Properties predicted by machine learning for materials that may not exist

When the crystalline Ni<sub>3</sub>Tc/a-ZrO<sub>2</sub> interface is calculated with ML-r²SCAN (remark: a learned potential made the glass), the unrelaxed work of separation is 1.92 J/m².
When the AgSc/a-HfO<sub>2</sub> interface is calculated with ML-r²SCAN (remark: a learned potential made the glass), the unrelaxed work of separation is 3.36 J/m².
When the largely disordered La<sub>3</sub>Mn/a-ZrO<sub>2</sub> interface is calculated with ML-r²SCAN (remark: a learned potential made the glass), the unrelaxed work of separation is 4.14 J/m².
When crystalline Ti3CrN4 on amorphous HfO2 with 4.5 O/nm² between them is calculated with ML-r²SCAN (remark: a learned potential made the glass), the unrelaxed work of separation is 4.26 J/m².
When the MoSi/a-HfO<sub>2</sub> interface is calculated with ML-r²SCAN (remark: a learned potential made the glass), the unrelaxed work of separation is 1.55 J/m².
When the Sr/a-Al<sub>2</sub>O<sub>3</sub> interface is calculated with ML-r²SCAN (remark: a learned potential made the glass), the unrelaxed work of separation is 2.55 J/m².
We ran ML-r²SCAN on the crystalline MoVN<sub>2</sub>/a-Al<sub>2</sub>O<sub>3</sub> interface, interfacial oxygen 7 nm⁻² (remark: a learned potential made the glass) and found that its unrelaxed work of separation is 2.76 J/m².
We ran ML-r²SCAN on the crystalline Nb<sub>3</sub>TcN<sub>4</sub>/a-ZrO<sub>2</sub> interface, interfacial oxygen 2 nm⁻² (remark: a learned potential made the glass) and found that its unrelaxed work of separation is 3.77 J/m².
We ran ML-r²SCAN on the Rh<sub>3</sub>Zn/a-HfSiO<sub>4</sub> interface (remark: a learned potential made the glass) and found that its unrelaxed work of separation is 0.87 J/m².
We ran ML-r²SCAN on the AuW/a-Al<sub>2</sub>O<sub>3</sub> interface (remark: a learned potential made the glass) and found that its unrelaxed work of separation is 0.81 J/m².
We ran ML-r²SCAN on the crystalline Rh<sub>3</sub>TaN<sub>4</sub>/a-ZrO<sub>2</sub> interface (remark: a learned potential made the glass) and found that its unrelaxed work of separation is 2.14 J/m².
We ran ML-r²SCAN on the largely disordered Au<sub>3</sub>Cr/a-Al<sub>2</sub>O<sub>3</sub> interface (remark: a learned potential made the glass) and found that its unrelaxed work of separation is 1.13 J/m².